Surrogate-model predictions

Mo(110) on top of Pb(100)
functional: ML-estimated r²SCAN+rVV10
work of interfacial separation: 2.35 J/m2

Hf<sub>5</sub>Ge<sub>3</sub>(10-11) on top of CaI<sub>2</sub>(0001)
functional: ML-estimated r²SCAN+rVV10
remark: this method failed a lab check: work of separation
work of interfacial separation: 0.31 J/m2